Approximate values: calculated results with some random noise added.

The approximate HSE06 result for the segregation energy from bulk Al₀.₂₅Ga₀.₇₅N of Be in place of Al or Ga at the interface of Al0.25Ga0.75N on GaN(0001) (2.85×10¹⁴ per cm²) is 0.0 eV.
The approximate r2SCAN result for the impurity-vacancy binding energy (positive for attraction) of diffusion of Ta-site Ge via Ta vacancies in bcc Ta is 0.45 eV.
The value we adopt for the approximate r2SCAN migration energy barrier along the [0 0 1] direction of Znᵢ migration in β-Si₃N₄ (net charge 0) is 0.1 eV.
For Mg on Hf's site next to Mg on Hf's site in HfO2 (Pca21), the metastable (1−/2−) CTL below the CBM expected from approximate HSE06 is 4.7 eV.
The approximate HSE06 + SOC prediction for the segregation energy ΔE_seg vs. bulk of S for Si in plane 3 (site 5, with 4 Si as neighbours) at a contact of amorphous Ti0.50Si0.50 on Si, wide sample 7 is about -1.45 eV.
At the approximate HSE06 level, the migration barrier in the (0 0 1) plane for Asᵢ migration in bulk 2H-WSe₂ (singly positive, unpaired electrons: 2) (remark: r2SCAN's barrier changed by -0.17 eV from the smaller supercell to the larger, so it may not be converged in the cell's size) is about 0.09 eV.
Checked the approximate r2SCAN upper bound on the 3D migration barrier for Coᵢ migration in bulk 2H-WSe₂ (singly positive, unpaired electrons: 2) and got about 2.13 eV.
Note on diffusion of O-site S via O vacancies in corundum Al₂O₃ (net charge 0) (remark: At the highest saddle the closed shell isn't the lowest electronic state): maximum E_saddle among steps that move the dopant with approximate r2SCAN is 4.81 eV.
The approximate r2SCAN+rVV10 with HSE06 band edges functional places the CBM of SiH relative to WSi₂N₄ for SiH on WSi2N4 at -0.03 eV.
What does approximate r2SCAN give for the segregation energy from bulk Si₀.₇₅Ge₀.₂₅ of an interfacial Tl_Ge or Tl_Si defect in the Si₀.₇₅Ge₀.₂₅/Si(110) heterostructure (1.19×10¹⁴ per cm²) (remark: the alloy is an ordered stand-in)? about 0.04 eV.
The approximate PBE0 prediction for the E_bind for N_O• + N_O•• → (N_O-N_O)••• (positive means attraction) of N on O's site next to N on O's site in cubic Sc2O3 (Ia-3) is about 4.06 eV.
Question: For N migration by the interstitial mechanism in BAs (F-43m, zinc-blende, charge +1), what is the E_mig for 3D diffusion in approximate r2SCAN? Answer: 1.14 eV.
Approximate PBE0 predicts the (2−/3−) CTL above the VBM for Mg on Hf's site next to Ti on Hf's site in HfZrO4 (Pc, an ordered alloy) to be 5.0 eV.
Method: approximate r2SCAN+rVV10 with HSE06 band edges; property: CBM of SiO₂ relative to Si₂CN₄; structure: I-42d SiO2(110) on Aea2 Si2CN4(100); value: 0.3 eV.
